At the ML-r²SCAN+rVV10 level, bilayer In2TeSe2 (remark: this method failed a lab check) shows a work of separation of 0.26 J m⁻².
At the ML-HSE level, a (1 0 0) slab of magnesium niobium oxide MgNb2O6 (P4_2/mnm, #136) (from the bulk band edges) shows a VBM depth below vacuum of 8.8 eV.